Estimated by a model fitted to DFT

Task: estimate the ML-estimated r²SCAN+rVV10 result for ζ-Fe2N-type W₂C(010) grown on C54 RuAl₂(001) (remark: this method failed a lab check: work of separation).
Answer: separation work 4.13 J/m2

Task: estimate the ML-estimated r²SCAN+rVV10 result for Pmmn CuTe(001) on P6/mmm VB2(10-12).
Answer: separation work 1.47 J/m2

Q: What does ML-estimated r²SCAN+rVV10 give for P2/c MgWO4(010) on I41/amd BaCu2O2(100)?
A: The separation work is 0.64 J/m2.

Task: estimate the ML-estimated r²SCAN+rVV10 result for P-62m Pd2Si(0001) on I41/amd Sn(100).
Answer: separation work 2.07 J/m2

Task: estimate the ML-estimated r²SCAN+rVV10 result for fcc Cu(100) grown on cubic Cs₂TeBr₆(100) (remark: this method failed a lab check: work of separation).
Answer: separation work 0.33 J/m2

Task: estimate the ML-estimated r²SCAN+rVV10 result for P-3m1 Sc2C(0001) on F-43m AlSb(111)A (remark: this method failed a lab check: work of separation).
Answer: separation work 2.03 J/m2

Q: What does ML-estimated r²SCAN+rVV10 give for Amm2 BaTiO3(100) on Pnma Sb2Se3(101)?
A: The separation work is 0.49 J/m2.

Task: estimate the ML-estimated r²SCAN+rVV10 result for hexagonal CdS(10-10) grown on hexagonal GaN(10-10).
Answer: separation work 0.9 J/m2

Task: estimate the ML-estimated r²SCAN+rVV10 result for monoclinic TaSb₂(20-1) grown on cubic NiAl(110).
Answer: separation work 1.63 J/m2

Task: estimate the ML-estimated r²SCAN+rVV10 result for Sc(0001) on Sr-ended SrZrO3(010) (orthorhombic perovskite structure) (remark: this method failed a lab check: a work of adhesion's change between two substrates).
Answer: ideal work of separation (W_sep) 1.39 J/m2

Q: What does ML-estimated r²SCAN+rVV10 give for W5Si3-type V₅Si₃(100) grown on body-centered cubic V(100)?
A: The separation work is 4.81 J/m2.

Q: What does ML-estimated r²SCAN+rVV10 give for hexagonal NbN(10-10) grown on cubic Laves phase PrMg₂(110)?
A: The separation work is 2.7 J/m2.

Q: What does ML-estimated r²SCAN+rVV10 give for hexagonal WN(0001) grown on cubic TmAu(111)?
A: The separation work is 4.57 J/m2.

Task: estimate the ML-estimated r²SCAN+rVV10 result for monoclinic Pt₅Se₄(001) grown on cubic BP(100) (remark: this method failed a lab check: work of separation).
Answer: separation work 2.1 J/m2

Q: What does ML-estimated r²SCAN+rVV10 give for body-centered cubic Ta(110) grown on rhombohedral MgPdF₆(11-20) (remark: this method failed a lab check: work of separation)?
A: The separation work is 5.48 J/m2.

Q: What does ML-estimated r²SCAN+rVV10 give for orthorhombic ZnSiN₂(100) grown on antifluorite K₂S(111)?
A: The separation work is 0.52 J/m2.